Surrogate-model predictions

According to ML-HSE06, Mo on Si's site next to interstitial H in zircon-type ZrSiO4 (remark: shallow levels aren't counted) has a location of ε(+1/0) above the valence band edge of 4.42 eV.

At the ML-HSE06 level, As occupying one O site directly beside As occupying one Si site in α-quartz SiO2 (remark: shallow levels aren't counted) shows a 0/-2 level relative to the VBM of 5.91 eV.

At the estimated HSE06 level, the 1NN complex of the Nb_Ga substitutional defect with the O vacancy in β-Ga2O3 (remark: shallow levels aren't counted) shows a +1/0 charge-state transition energy above the VBM of 3.42 eV.

According to ML-predicted HSE06, Zn at an interstitial site and a single P atom replacing Zn on neighbouring sites in sphalerite ZnSe has a binding energy (positive if they attract) (Fermi level at the valence band's top) of -0.29 eV.

According to ML-estimated HSE06, Zr on Al's site next to interstitial Cu in α-Al2O3 (remark: shallow levels aren't counted) has a transition level above valence band (0/-1) of 7.24 eV.

At the ML-predicted HSE06 level, La on Zr's site next to Re on Zr's site in baddeleyite (ZrO2) shows an energy lowering upon pairing, La_Zr(-1) + Re_Zr(+3) → La_Zr–Re_Zr(+2) of 0.81 eV.

According to estimated HSE06, interstitial Co beside Li on the Hf site in m-HfO2 (remark: shallow levels aren't counted) has a -1/-2 charge-state transition energy above the VBM of 3.74 eV.

According to ML-estimated r2SCAN, the Ge interstitial with charge 0 in ZnTe [F-43m] (zinc-blende) has a long-range migration barrier of 0.56 eV.

According to estimated HSE06, Mo substituting for C and K on the C sublattice side by side in 4H-SiC [P63mc] (remark: shallow levels aren't counted) has a ε(+4/+3) above the valence band maximum of 0.07 eV.

At the ML-r2SCAN level, interstitial Ta carrying total charge +1 in zinc-blende GaP shows a migration barrier of 1.52 eV.

At the ML-HSE06 level, strontium at a zirconium site beside a manganese atom occupying a zirconium site in HfZrO4 [Pc] (an ordered alloy) shows a binding energy of the complex formed via Mn_Zr(+1) + Sr_Zr(0) → Mn_Zr–Sr_Zr(+1) of 0.69 eV.

At the estimated HSE06 level, Y on Si's site next to interstitial Mn in zircon-type HfSiO4 (remark: shallow levels aren't counted) shows a transition level for -1/-2 relative to the VBM of 6.21 eV.

According to ML-r2SCAN, interstitial Fe diffusion in WSe2 [P63/mmc] (bulk 2H, charge 0) has a diffusion barrier of 1.1 eV.

According to ML-HSE06, one S atom in place of a host O atom as a nearest neighbour of the B-on-Zn substitution in wurtzite ZnO has a neutral binding energy of 0.39 eV.

At the ML-estimated HSE06 level, zinc in place of one titanium atom paired with a potassium interstitial in anatase TiO2 (remark: shallow levels aren't counted) shows an energy of the +2/+1 transition above the valence band top of 0.62 eV.

At the surrogate HSE06 level, the Mg_Zn-V_Zn complex in zinc-blende ZnS [F-43m] (remark: shallow levels aren't counted) shows a +1/0 level below the conduction band minimum of 3.23 eV.